Cr2GeS5 [Pnna] by ML-r2SCAN+rVV10 => E_coh 4.14 eV/atom